Learned estimates of DFT results for materials that may not exist.

ML-r2SCANh run on Ba5As3 (space group #12) finished: formation enthalpy = -1.3 eV atom⁻¹
ML-r2SCAN run on Na5WO6 (space group C2/m) finished: formation enthalpy = -1.9 eV atom⁻¹